| Compound | Method | Remark | Unrelaxed work of adhesion [J/m2] |
|---|---|---|---|
| amorphous Al₂O₃ covered by CdZr | ML-r2SCAN meta-GGA | a learned potential made the glass | 1.13 |
| amorphous SiO₂ covered by W₃Sb | ML-r2SCAN meta-GGA | a learned potential made the glass | 0.15 |
| amorphous HfO₂ covered by crystalline Ni₃Ru | ML-r2SCAN meta-GGA | a learned potential made the glass | 1.57 |
| amorphous Al₂O₃ covered by AuRu, interfacial oxygen 7 nm⁻² | ML-r2SCAN meta-GGA | a learned potential made the glass | 1.89 |
| amorphous HfO₂ covered by largely disordered Cd₃Ti, interfacial oxygen 4.5 nm⁻² | ML-r2SCAN meta-GGA | a learned potential made the glass | 3.40 |
| BeSi on amorphous Al2O3 with 4.5 O/nm² between them | ML-r2SCAN meta-GGA | a learned potential made the glass | 2.87 |
| amorphous HfSiO₄ covered by MoW, interfacial oxygen 7 nm⁻² | ML-r2SCAN meta-GGA | a learned potential made the glass | 1.49 |
| amorphous ZrO₂ covered by PtSc | ML-r2SCAN meta-GGA | a learned potential made the glass | 3.35 |
| ZrAu on amorphous Al2O3 with 7 O/nm² between them | ML-r2SCAN meta-GGA | a learned potential made the glass | 3.34 |
| amorphous ZrO₂ covered by Bi₃Ir, interfacial oxygen 2 nm⁻² | ML-r2SCAN meta-GGA | a learned potential made the glass | 1.06 |
| Mg3Ni on amorphous HfSiO4 | ML-r2SCAN meta-GGA | a learned potential made the glass | 1.31 |
| amorphous SiO₂ covered by CaRu | ML-r2SCAN meta-GGA | a learned potential made the glass | 2.09 |